BaMgCu2Si2 (P-3m1) was studied in ML-r2SCAN, where its Re(ε) at 633 nm equals 4.4.